Surrogate-model predictions

crystal & symmetry & system & functional & remark & result \\
\hline
4H-SiC & - & pair made of silicon-site selenium and carbon-site sulfur & surrogate HSE & shallow levels aren't counted & transition level (4+/2+) below E$_c$ 2.77 eV \\
theta-Al$_2$O$_3$ & - & pair made of copper in an interstitial position and aluminum-site boron & estimated HSE & shallow levels aren't counted & transition level (+/−) above E$_v$ 5.69 eV \\
diamond cubic Si & - & pair made of iron in an interstitial position and substitutional tin & ML-estimated HSE & - & binding energy E$_b$ (isolated defects minus complex) for (Sn$_{\mathrm{Si}}$–Fe$_{\mathrm{i}}$) (q = 0) formed from Sn$_{\mathrm{Si}}$ (q = 0) + Fe$_{\mathrm{i}}$ (q = 0) -0.01 eV \\
wurtzite ZnO & P63mc & Ge on Zn's site next to a vacancy of Zn & surrogate HSE & shallow levels aren't counted & double donor level (2+/+) above E$_v$ 0.01 eV \\
cubic diamond (C) & - & pair made of substitutional selenium and substitutional boron & estimated HSE & - & binding energy E$_b$ (isolated defects minus complex) for Fermi level at the valence band maximum 2.94 eV \\
wurtzite GaN & - & Ba$_{\mathrm{i}}$ diffusion, doubly positive & ML-estimated r²SCAN & - & migration barrier 1.03 eV \\
diamond-cubic Ge & Fd-3m & As on Ge's site next to Te on Ge's site & ML-estimated HSE & shallow levels aren't counted & double donor level (2+/+) below E$_c$ 0.54 eV \\
bixbyite In$_2$O$_3$ & - & pair made of oxygen-site silicon and indium-site gallium & ML-predicted HSE & - & binding energy E$_b$ (isolated defects minus complex) for neutral defects 0.93 eV \\
bulk 2H-WS$_2$ & - & Cr$_{\mathrm{i}}$ diffusion, triply positive & ML-r²SCAN & - & migration barrier 1.24 eV \\
wurtzite AlN & P6$_3$mc & pair made of hydrogen in an interstitial position and aluminum-site tin & ML-predicted HSE & - & binding energy E$_b$ (isolated defects minus complex) for Fermi level at the valence band maximum -0.52 eV \\
baddeleyite-type HfO$_2$ & - & pair made of carbon in an interstitial position and hafnium-site lutetium & ML-HSE & shallow levels aren't counted & double acceptor level (−/2−) below E$_c$ 1.83 eV \\
tetragonal ZrO$_2$ & - & Sb$_{\mathrm{i}}$ diffusion, singly negative & ML-predicted HSE & - & migration barrier 1.04 eV \\
wurtzite BeO & - & Au$_{\mathrm{i}}$ diffusion, singly negative & surrogate HSE & - & migration barrier 0.88 eV \\
h-BN & - & pair made of beryllium in an interstitial position and boron-site silicon & ML-estimated HSE & - & binding energy E$_b$ (isolated defects minus complex) for neutral defects 1.44 eV \\
B1 MgO & - & pair made of oxygen-site carbon and magnesium-site beryllium & ML-HSE & - & binding energy E$_b$ (isolated defects minus complex) for (Be$_{\mathrm{Mg}}$–C$_{\mathrm{O}}$) (q = -2) formed from Be$_{\mathrm{Mg}}$ (q = 0) + C$_{\mathrm{O}}$ (q = -2) 1.14 eV \\
alpha-quartz SiO$_2$ & P3$_2$21 & pair made of silicon-site scandium and oxygen-site phosphorus & estimated HSE & shallow levels aren't counted & transition level (4+/2+) above E$_v$ 1.06 eV \\
beta-Ga$_2$O$_3$ & C2/m & pair made of beryllium in an interstitial position and gallium-site indium & ML-predicted HSE & shallow levels aren't counted & transition level (2+/0) above E$_v$ 3.99 eV \\
zinc blende AlAs & F$\bar{4}$3m & pair made of arsenic-site tellurium and arsenic-site nitrogen & estimated HSE & shallow levels aren't counted & transition level (+/−) above E$_v$ 2.09 eV \\
cubic InP & F$\bar{4}$3m & pair made of chromium in an interstitial position and chlorine in an interstitial position & surrogate HSE & - & binding energy E$_b$ (isolated defects minus complex) for (Cl$_{\mathrm{i}}$–Cr$_{\mathrm{i}}$) (q = 0) formed from Cl$_{\mathrm{i}}$ (q = -1) + Cr$_{\mathrm{i}}$ (q = +1) 0.8 eV \\
HfZrO$_4$ (hafnium zirconium oxide) & Pc & pair made of nitrogen in an interstitial position and hafnium-site silicon, an ordered alloy & ML-estimated HSE & shallow levels aren't counted & triple donor level (3+/2+) above E$_v$ 1.76 eV \\
zinc blende ZnS & F$\bar{4}$3m & pair made of sulfur-site fluorine and sulfur-site chlorine & ML-estimated HSE & - & binding energy E$_b$ (isolated defects minus complex) for neutral defects 1.66 eV \\
cubic CaF$_2$ & - & pair made of a calcium interstitial and fluorine-site nitrogen & ML-estimated HSE & shallow levels aren't counted & donor level (+/0) above E$_v$ 4.06 eV \\
beta-Si$_3$N$_4$ & - & pair made of silicon-site titanium and silicon-site tin & ML-predicted HSE & - & binding energy E$_b$ (isolated defects minus complex) for (Sn$_{\mathrm{Si}}$–Ti$_{\mathrm{Si}}$) (q = -1) formed from Sn$_{\mathrm{Si}}$ (q = 0) + Ti$_{\mathrm{Si}}$ (q = -1) 0.01 eV \\
molybdenite (MoS$_2$) & P6$_3$/mmc & pair made of nitrogen in an interstitial position and molybdenum-site aluminum & ML-predicted HSE & shallow levels aren't counted & double acceptor level (−/2−) above E$_v$ 0.78 eV \\
cubic Y$_2$O$_3$ & - & pair made of potassium in an interstitial position and oxygen-site carbon & estimated HSE & shallow levels aren't counted & transition level (5+/3+) below E$_c$ 3.19 eV \\
InGaZnO$_4$ (indium gallium zinc oxide) & P2/m & pair made of indium-site calcium and gallium-site silver, an ordered alloy & ML-estimated HSE & - & binding energy E$_b$ (isolated defects minus complex) for Fermi level in the middle of the gap -0.21 eV \\
zinc blende SiGe & - & pair made of hydrogen in an interstitial position and chromium in an interstitial position, an ordered alloy & ML-estimated HSE & shallow levels aren't counted & donor level (+/0) above E$_v$ 0.51 eV \\
GaAs & F-43m & Si migration by the interstitial mechanism, zinc-blende, charge +1 & ML-predicted r²SCAN & - & migration barrier 0.86 eV \\
rhombohedral LaAlO$_3$ & R$\bar{3}$c & pair made of nickel in an interstitial position and lithium in an interstitial position & ML-estimated HSE & - & binding energy E$_b$ (isolated defects minus complex) for neutral defects 0.24 eV \\
sinoite (Si$_2$N$_2$O) & - & pair made of lithium in an interstitial position and silicon-site indium & surrogate HSE & - & binding energy E$_b$ (isolated defects minus complex) for neutral defects 5.97 eV \\
ZrSiO4 & I41/amd & Br migration by the interstitial mechanism, zircon-type, charge +1 & ML-predicted r²SCAN & - & migration barrier 0.27 eV \\
rutile SnO2 & P42/mnm & B on Sn's site next to Cl on O's site & ML-predicted HSE & shallow levels aren't counted & transition level (3+/+) above E$_v$ 0.32 eV \\